ML estimates for possibly hypothetical materials

hexagonal RhPdFe₄Mn₂ (space group #189) was studied in ML-r²SCAN, where its reflectance at 450 nm equals 55.0 %.
Zr5Rh3 (space group Im-3m) was studied in ML-r²SCAN, where its reflectance trough wavelength equals 424 nm.
Within ML-r2SCAN+rVV10, an Im3̄m Cr (100)/Fm3̄m SrO (100) junction is found to have a d_min (film–substrate) of 2.08 Å.
orthorhombic Zr₃HfSi₂ (space group #57) was studied in ML-r²SCAN, where its interband ε2 at 0.5 eV equals 58.
Within ML-HSE06, a C_N center in sodalite-type Mg₄P₆N₁₂S (remark: further charges may be stable) is found to have a (1+/0) CTL below the CBM of 5.67 eV.
Within ML-r2SCAN shifted to the HSE06 gap, Mg2ZnSiTe4 (space group I-42m) is found to have a n(E ⊥ c) at 589 nm of 2.98.
HfThN2 (space group R-3m) was studied in ML-r2SCAN+rVV10, where its mass per unit volume equals 13.0 g/cm3.
tetragonal Pt₃Fe₆Nb₁₂MnHf₂ (space group #123) was studied in ML-r²SCAN, where its elastic stiffness C44 equals 55.8 GPa.
ScSbO4 (space group R-3) was studied in ML-r²SCAN, where its estimated Eg (direct) equals 3.79 eV.
orthorhombic RhB₄ (110) (space group #71) was studied in ML-r²SCAN, where its average surface stress (fxx + fyy)/2 (positive in tension) equals 1.82 N/m.
a P6₃mc ZnS (101̄0) [4H polytype]/Fd3̄m Ge (100) junction was studied in ML-r2SCAN+rVV10, where its interfacial dipole equals 0.26 eV.
monoclinic Pd₅CaSi₂ (space group #11) was studied in ML-r²SCAN, where its N(EF) including spin-orbit coupling equals 0.358 per eV per atom.
Within ML-r2SCAN+rVV10, monoclinic Pd₃I₃ClF₂ (space group #14) is found to have an E_coh of 3.02 eV atom⁻¹.
Within ML-r²SCAN, hexagonal AlIn₂Mg₆ (space group #189) is found to have a light transmittance τv of a 10 nm layer of 12.5 %.
ZrPd7 (space group Fm-3m) was studied in ML-r²SCAN, where its longitudinal elastic wave velocity (vl) equals 4.85 km/s.
Within ML-r²SCAN, tetragonal HfCu₃NiAs₄Rh₃ (space group #139) is found to have an interband ε2 at 1 eV of 35.4.
CaZnIn6 (space group P4/mmm) was studied in ML-r²SCAN, where its unscreened free-electron (Drude) plasma energy equals 5.66 eV.
orthorhombic Ga₂MgSiO₆ (space group #63) was studied in ML-r²SCAN, where its hole–LO-phonon Fröhlich coupling αh equals 5.5.
orthorhombic MoTaKSe₄ (space group #25) was studied in ML-r2SCAN+rVV10, where its magnetization equals 0.008 T.
a Fm3̄m HfN (100)/Fm3̄m NdS (100) junction was studied in ML-r2SCAN+rVV10, where its d_min (film–substrate) equals 2.71 Å.
Within ML-r²SCAN, Ni5Pt2La2 (space group P-1) is found to have a cohesive energy including spin-orbit coupling of 5.00 eV atom⁻¹.
Within ML-r²SCAN, CoAs (space group P63/mmc) is found to have a volume-normalised absorption cross-section of a small spherical particle in water over 400–700 nm of 19.8 μm²/μm³.
Within ML-r2SCAN+rVV10 shifted to the HSE06 gap, rhombohedral BeMgTeS (space group #160) is found to have a lowest photon energy with direct absorption coefficient α_dir ≥ 10 μm⁻¹ of 4.42 eV.
YMg2Pd4Al (space group R-3m) was studied in ML-r²SCAN, where its smallest eigenvalue of the unscreened plasma frequency tensor equals 5.04 eV.